Properties predicted by machine learning (not simulated directly).

With ML-r²SCAN+rVV10, we obtain for BaFr2GeS4 [I222] a m$_{e}$* of 0.6 m0.
With ML-r²SCAN+rVV10, we obtain for monoclinic Sc$_{3}$SmTe$_{6}$ [P2$_{1}$/m, monoclinic] a m$_{e}$* of 0.7 m0.
Calculations on triclinic C$_{14}$H$_{32}$B$_{2}$CoO$_{18}$ [P-1, triclinic] with ML-r²SCAN+rVV10 yield a m$_{e}$* of 13 m0.
With ML-r²SCAN+rVV10, we obtain for orthorhombic BaCsP [Pnma, orthorhombic] a m$_{e}$* of 0.5 m0.
Calculations on monoclinic Bi$_{6}$SiO$_{16}$V$_{2}$ [C2, monoclinic] with ML-r²SCAN yield a m$_{e}$* of 2.8 m0.
Calculations on rhombohedral Cd$_{5}$TeS$_{4}$ [R3m, rhombohedral] with ML-HSE06 with spin-orbit coupling where it matters, over all directions yield a m$_{e}$* of 0.15 m0.
With ML-r²SCAN, we obtain for Ba3NbO6 [P-1] a m$_{e}$* of 5 m0.
With ML-r²SCAN, we obtain for weberite (Na₂MgAlF₇) a m$_{e}$* of 0.6 m0.
Calculations on Ra2TaMoO6 [Fm-3m] with ML-r²SCAN+U yield a m$_{e}$* of 0.7 m0.
With ML-r²SCAN+U, we obtain for orthorhombic VTl$_{2}$F$_{6}$ [Immm, orthorhombic] a m$_{e}$* of 16 m0.
Calculations on tetragonal CuCaF$_{4}$ [I4$_{1}$/a, tetragonal] with ML-r²SCAN yield a m$_{e}$* of 28 m0.
With ML-r²SCAN+U, we obtain for orthorhombic SnVRbS$_{3}$Br$_{3}$ [Pmn2$_{1}$, orthorhombic] a m$_{e}$* of 5 m0.
Calculations on tetragonal AgCsH$_{2}$ [I-42d, tetragonal] with ML-r²SCAN yield a m$_{e}$* of 0.6 m0.
With ML-r²SCAN, we obtain for trigonal V$_{2}$PdBaO$_{8}$ [P-3, trigonal] a m$_{e}$* of 6 m0.
With ML-r²SCAN, we obtain for SrNd2Ga2O7 [P1] a m$_{e}$* of 0.5 m0.
With ML-r²SCAN+rVV10, we obtain for AgLaSnS3 [P21/m] a m$_{e}$* of 0.7 m0.
With ML-r²SCAN+rVV10, we obtain for monoclinic SnIF [P2$_{1}$/m, monoclinic] a m$_{e}$* of 0.5 m0.
Calculations on tetragonal Zr$_{8}$Hf$_{7}$CuO$_{32}$ [I-42m, tetragonal] with ML-r²SCAN yield a m$_{e}$* of 4 m0.
Calculations on FrICl6 [R-3m] with ML-r²SCAN+rVV10 yield a m$_{e}$* of 1.2 m0.
Calculations on monoclinic Mg$_{3}$Cd$_{2}$Te$_{2}$Au$_{2}$S$_{4}$ [Cc, monoclinic] with ML-r²SCAN+rVV10 yield a m$_{e}$* of 0.19 m0.
Calculations on trigonal Ga$_{3}$TlK$_{2}$GeF$_{15}$ [P3, trigonal] with ML-r²SCAN yield a m$_{e}$* of 2.4 m0.
Calculations on orthorhombic UCuKSe$_{3}$ [Cmcm, orthorhombic] with ML-r²SCAN+rVV10 yield a m$_{e}$* of 3 m0.
With ML-r²SCAN, we obtain for Bi3Sm5ZrO14 [C2/c] a m$_{e}$* of 1.0 m0.
Calculations on rhombohedral BiCsSe$_{2}$ [R-3m, rhombohedral] with ML-r²SCAN+rVV10 yield a m$_{e}$* of 0.24 m0.